All values below are estimates from a machine-learned model of what the named method would give, not calculations or measurements. Some random noise has been added.

Estimated segregation energy (energy change on moving the dopant from inside the semiconductor to its most stable interface site) for the Zr_i defect at the NiGe (MnP type)/Ge(111) interface (remark: an idealized interface) (ML-DFT-r2SCAN): -3.2 eV.
The predicted binding energy E_b (neutral pair from neutral constituents, > 0 is attractive) for a defect pair of a substitutional Pt dopant and Pt at an interstitial site in diamond-cubic germanium, using ML-DFT-HSE06, is 1.24 eV.
We consider a substitutional Zn atom at the amorphous Al₂Si₂O₇/Ge(001) interface (remark: an idealized interface; a learned potential made the glass), for which the ML-DFT-r2SCAN bulk-to-interface segregation energy is -1.7 eV.
System: the Li-B pair (Li_Ge–B_Ge) in α-germanium; functional: ML-DFT-HSE06; complex binding energy (neutral defects, isolated defects minus complex): 0.6 eV.
